Within ML-r²SCAN, orthorhombic Cu$_{2}$MnN$_{10}$ [Fmm2] is found to have a mean sound speed of 2.47 km/s.
LiBr [P63mc] was studied in ML-r²SCAN, where its mean sound speed equals 1.78 km/s.
orthorhombic Rh$_{2}$TaSi [Cmcm] was studied in ML-r²SCAN, where its mean sound speed equals 3.31 km/s.
Within ML-r²SCAN, trigonal Ca$_{7}$HfCu$_{2}$Au$_{14}$ [P3m1] is found to have a mean sound speed of 1.62 km/s.
Within ML-r²SCAN, SrSc4O7 [Pnma] is found to have a mean sound speed of 4.70 km/s.
triclinic SrEu$_{3}$Rh [P$\bar{1}$] was studied in ML-r²SCAN, where its mean sound speed equals 1.50 km/s.
monoclinic RbMg$_{2}$(N$_{3}$)$_{5}$ [P2/c] was studied in ML-r²SCAN, where its mean sound speed equals 2.77 km/s.
Within ML-r²SCAN, hexagonal Ti$_{4}$Ge$_{2}$Pd$_{14}$Au$_{9}$ [P6$_{3}$mc] is found to have a mean sound speed of 2.06 km/s.
Si8H10CdClN5O2S2 [P21, no. 4] was studied in ML-r2SCAN+rVV10, where its mean sound speed equals 2.80 km/s.
Within ML-r²SCAN, HfPt2Ni [P4/mmm] is found to have a mean sound speed of 2.81 km/s.
monoclinic SnVS$_{4}$ [C2/m] was studied in ML-r2SCAN+rVV10, where its mean sound speed equals 2.74 km/s.
Within ML-r²SCAN, tetragonal MnSi$_{2}$Pd$_{4}$Au [P4/mmm] is found to have a mean sound speed of 2.14 km/s.